# Neural-network predictions for materials that may not exist

With ML-r2SCAN+U, we obtain for Ba3RaCo4O12 in P63/mmc a θ_CW of 0 K.
Calculations on tetragonal SnO2(110) covered by trigonal MgBe2N2(10-11) with ML-r2SCAN+rVV10 yield a shortest nearest-neighbor distance across the interface of 1.68 Å.
Calculations on the lanthanum indium sulfide La3InS6 in R3 with ML-r2SCAN shifted to the HSE06 gap yield a theoretical maximum power conversion efficiency of a 0.5 μm thick solar cell from direct absorption of 3.9 %.
With ML-r2SCAN, we obtain for KYW2O8 in C2/c (at 300 K) a volumetric heat capacity at constant volume of 2.38 MJ/(m³ K).